Values estimated by a neural network for possibly hypothetical materials:

When a (001) slab of Sn₂CN [P4/mmm, No. 123] is calculated with ML-RPBE, the adsorption energy of Cl by RPBE is -0.51 eV.
When the Ni(K) alloy at 900 K is calculated with ML-r²SCAN, the free energy of segregation to grain boundaries is -1.96 eV.
When V₂Rh₅Si [Pbam, No. 55] is calculated with ML-r²SCAN, the shear modulus is 101 GPa.
We ran ML-r²SCAN on the (100) surface of SrGa2GeSiO8 [P21/c] (from the bulk band edges) and found that its ionization energy is 7.72 eV.
When melt-quenched amorphous Sb₅₃Se₁₈S₂₉ (at.%) is calculated with ML-r2SCAN with HSE06's shift (remark: a learned potential made the glass; this method failed a lab check), the predicted Tauc gap is 0.85 eV.
When Rb₁₂Na [Im-3, No. 204] is calculated with ML-r2SCAN, quasi-harmonic to first order, the mean linear thermal expansion at 300 K by r2SCAN is 28.8 10⁻⁶/K.
When the orthorhombic perovskite-type YAlO₃ (001)/Ce (001) interface is calculated with ML-r2SCAN+rVV10 with HSE06 band edges, the electron barrier is 2.55 eV.
We ran ML-r2SCAN+rVV10 with HSE06 band edges on ML MoSi₂N₄ on an Ag (111) electrode (remark: this method failed a lab check) and found that its electron barrier is 0.12 eV.
We ran ML-r2SCAN with HSE06 band edges on an As-on-Sn antisite in CdSnAs₂ [I-42d, No. 122] (remark: further charges may be stable) and found that its transition level above valence band (+1/0) is 0.33 eV.
We ran ML-r2SCAN with HSE06 band edges on a vacancy on the O sublattice in BaLaMgRuO₆ [F-43m, No. 216] (in the growth that favours it most) (remark: further charges may be stable) and found that its formation energy with Fermi level in mid gap is 0.60 eV.
We ran ML-r²SCAN on AgTiVO₅ [Cc, No. 9] and found that its static dielectric constant is 33.2.
We ran ML-r²SCAN on amorphous Si74Al14Zr12 oxide (remark: a learned potential made the glass) and found that its static dielectric constant is 5.12.